TlYTe2 (space group P63/mmc) by ML-hybrid DFT (HSE06) -> estimated bandgap 1.02 eV
Al$_{8}$Ni$_{5}$Na$_{5}$S$_{24}$ (space group Amm2, #38), (100) surface by ML-DFT (r2SCAN) -> electron work function 4.66 eV
NiSi$_{2}$(111) [Fm$\bar{3}$m]/As$_{2}$S$_{3}$(0001) [R$\bar{3}$m] junction by ML-r2SCAN+rVV10 (remark: this method failed a lab check) -> interface separation energy 0.54 J/m^2
NaPbBr2Cl (space group Cmcm) by ML-hybrid DFT (HSE06) -> estimated bandgap 4.18 eV
amorphous B54H13Pd25Si8 at 2.215 g/cm³ by ML-r2SCAN+rVV10 (remark: a learned potential made the glass) -> ΔE$_{form}$ 0.11 eV atom⁻¹
AgHfZrSe4 (space group Imma) by ML-DFT (r2SCAN) (remark: without LO-TO splitting) -> ω$_{max}$(Γ) 242 cm^-1
non-crystalline Si$_{0.37}$Sr$_{0.33}$Al$_{0.24}$Ti$_{0.06}$O$_{1.246}$N$_{0.203}$ by ML-DFT (r2SCAN) (remark: a learned potential made the glass) -> energy of formation per atom -2.88 eV atom⁻¹
La$_{3}$Ni$_{2}$Ge$_{3}$Pd$_{4}$ (space group Cm, #8) by ML-DFT (r2SCAN) -> ħω_p 2.88 eV